A N-on-I antisite defect (NI) in ThNI (No. 129) was studied in ML-HSE06 hybrid DFT (remark: further charges may be stable), where its charge-state transition level (+1/0) referenced to the VBM equals 1.4 eV.

A La-on-Ti antisite defect (LaTi) in lanthanum titanium selenide LaTiSe3 (No. 62) was studied in ML-HSE06 hybrid DFT (remark: further charges may be stable), where its charge-state transition level (+1/0) referenced to the VBM equals 0.3 eV.

Sb incorporated on the Te sublattice (SbTe) in indium telluride In2Te3 (No. 109) was studied in ML-HSE06 hybrid DFT (remark: further charges may be stable), where its charge-state transition level (+1/0) referenced to the VBM equals 0.4 eV.

Interstitial Ga in GaF3 (P4/nmm) was studied in ML-HSE06 hybrid DFT (remark: further charges may be stable), where its charge-state transition level (+1/0) referenced to the VBM equals 6.9 eV.